Task: estimate the ML-r²SCAN+U result for NaFeAs2O7 in P21/c.
Answer: formation energy from the elements -1.64 eV atom⁻¹

Task: estimate the ML-r2SCAN result for O solute in Ag at 450 K.
Answer: intergranular segregation free energy -0.40 eV